AgGe₃Te₄ [Pm, #6] by ML-r2SCAN+rVV10 => free-carrier plasma energy without interband screening 3.40 eV
Al₂BaGa₂MgSe₈ [Pmn2₁, #31] by ML-r2SCAN+rVV10 => B/G 1.93